BaMg3ZrN4 (P-4, #81), vacancy on the zirconium sublattice (V_Zr) / ML-hybrid DFT (HSE06) (remark: further charges may be stable) / transition level above valence band (+1/0) 1.74 eV
DyZr5Ag2 (R3) / ML-DFT (r2SCAN) (remark: 4f levels left out) / estimated band gap 0.00 eV
BaPdSBr3 (P-1, #2), at a temperature of 300 K / ML-DFT (r2SCAN) / isotopically pure lattice thermal conductivity 0.68 W/(m K)
Y4As2Se3 (C2) / ML-r²SCAN+rVV10 / shear modulus 42.0 GPa
V4GaGe3 (Pm) / ML-DFT-PBEsol / bulk modulus 163 GPa
Sr8Sb5Cl (I-4), O on Cl's site / ML-hybrid DFT (HSE06) (remark: further charges may be stable) / transition level above valence band (0/-1) 0.16 eV
V5P4 (Cmce), neutral V vacancy, V-rich / ML-DFT (r2SCAN) / formation energy 2.09 eV
AlAs1−xSbx (x = 0.3125)–InxAl1−xAs (x = 0.8125) heterointerface (substrate: GaAs(001)) / ML-HSE06+SOC (remark: this method failed a lab check) / electron barrier from the first layer into the second -0.41 eV